Formula  Space group  Theory  Reflectance at a wavelength of 550 nm [%]
Pt8Cu3  P4/mmm, no. 123  ML-DFT-r2SCAN  72
Y5NiPd2  Pbam  ML-DFT-r2SCAN  51
NbAl2Cu  I4/mmm  ML-DFT-r2SCAN  48
Pb4AsTeSe2  P2/m  ML-r²SCAN+rVV10  63
Au9In2La6Ca4  Pmma, no. 51  ML-DFT-r2SCAN  58
InZr2Sc8  C2/m, no. 12  ML-DFT-r2SCAN  54
SnMn21LaBa2C4  P-1, no. 2  ML-DFT-r2SCAN  48
In2AuP  Amm2  ML-DFT-r2SCAN  58
CuCrNb3Ti  Imma, no. 74  ML-DFT-r2SCAN  61
ScRh2Bi  P4/mmm  ML-DFT-r2SCAN  52
Pd3MgLa2P4  P-4m2, no. 115  ML-DFT-r2SCAN  42
Au3ScGe2  P6_3/mmc, no. 194  ML-DFT-r2SCAN  60
GaAgCa2Ba  I4mm, no. 107  ML-DFT-r2SCAN  60
IrLaC2  R-3m, no. 166  ML-DFT-r2SCAN  42
MnPd4  P-42_1c, no. 114  ML-DFT-r2SCAN  59
Bi2BeLa  P4/nmm, no. 129  ML-r²SCAN+rVV10  49
Hf4GeP  Pnnm  ML-DFT-r2SCAN  50
FeCa2La2Sb2  P6_3mc, no. 186  ML-r²SCAN+rVV10  38
Y3RuAg2  P4/mmm  ML-DFT-r2SCAN  48
La14Mg13Al7Bi7  Fm-3m  ML-DFT-r2SCAN  53
Sr4Ga6Ag9Sn2Au7  P4/mmm  ML-DFT-r2SCAN  69
Cu5Hf6Si4  R3m, no. 160  ML-DFT-r2SCAN  50
PdRuAs  P4/mmm, no. 123  ML-DFT-r2SCAN  51
Ru3Co13  Amm2, no. 38  ML-DFT-r2SCAN  64
Al2PdLa  Cmcm, no. 63  ML-DFT-r2SCAN  56
Mg3RaSb3  P6_3/m, no. 176  ML-r²SCAN+rVV10  27
Bi4CO3  Cmmm, no. 65  ML-DFT-r2SCAN  38
V6MnPd  Pm-3  ML-DFT-r2SCAN  66
NiCoFe2As3  F-43m, no. 216  ML-DFT-r2SCAN  51
CoZn4Ca2Sb3  P-4m2, no. 115  ML-DFT-r2SCAN  48
Cu9Th3Y21La2  P1, no. 1  ML-DFT-r2SCAN  59
Zr3B2N2  P-6m2, no. 187  ML-DFT-r2SCAN  46